# Values estimated by a neural network for materials that may not exist (not calculations)

Compound; Method; Unrelaxed work of separation [J/m²]
Cr(100)/1L-HfSe₂ contact; ML-r2SCAN+rVV10; 2.44
Cd(101̄0)/1L-MoSe₂ contact; ML-r2SCAN+rVV10; 0.43
TiC(100)/1L-GaSe contact; ML-r2SCAN+rVV10; 0.40
NiTe₂/1L-α-In₂Se₃ (tetrahedral In down) contact; ML-r2SCAN+rVV10; 0.27
monolayer BiOCl on Os(0001); ML-r2SCAN+rVV10; 0.46
1T-TaS₂/1L-TiS₃ contact; ML-r2SCAN+rVV10; 0.30
Mo(110)/1L-BiOCl contact; ML-r2SCAN+rVV10; 0.89
VSe₂/1L-Sb₂Te₃ contact; ML-r2SCAN+rVV10; 0.29